Approximate values from a learned model for known or invented materials:

[an ML model of a dielectric-dependent hybrid+SOC] Sr0.5Ba0.5ZrO3/Pb0.5Sr0.5HfO3 heterojunction on a (001) SrZr0.25Sn0.75O3 substrate (remark: this method failed a lab check): hole barrier from the first layer into the second = -1.26 eV
[ML-r²SCAN] cubic uranium aluminum germanide (U3Al3Ge4) (I-43d): plasma frequency = 1.49 eV